Machine-learning estimates, not calculations

With ML-estimated HSE06, we obtain for a nearest-neighbor pair of a Li atom occupying a Si site and an Al_Si substitution in α-quartz SiO2 a binding energy (positive if they attract) (Fermi level at the conduction band's bottom) of -2.41 eV.
With ML-estimated HSE06, we obtain for a nearest-neighbor pair of a Li atom at an interstitial site and P substituting for Zr in monoclinic ZrO2 a neutral-state association energy of 2.14 eV.
With ML-estimated HSE06, we obtain for Ag on In's site next to As on O's site in bixbyite In2O3 a binding energy of the neutral pair of 3.49 eV.
With ML-HSE06, we obtain for the Cl interstitial directly beside substitutional Ga on the Sb site in zinc-blende GaSb a fixed-charge binding energy (q = -1) of 1.03 eV.
With ML-estimated HSE06, we obtain for a H_i interstitial beside Li substituting for Hf in HfO2 [Pca21] a complex binding energy for total charge 0 of 1.09 eV.
With ML-estimated HSE06, we obtain for a potassium atom at an interstitial site beside sulfur in place of one carbon atom in 4H-SiC an energy lowering upon pairing, S_C(+2) + K_i(+1) → S_C–K_i(+3) of -0.93 eV.
With ML-HSE06, we obtain for the Fe_Al-Hf_La complex in rhombohedral LaAlO3 a binding energy (positive if they attract) (Fe_Al(+2) + Hf_La(+1) → Fe_Al–Hf_La(+3)) of -0.05 eV.
With ML-estimated HSE06, we obtain for Ge on B's site next to interstitial Cr in hexagonal BN a neutral binding energy of 2.87 eV.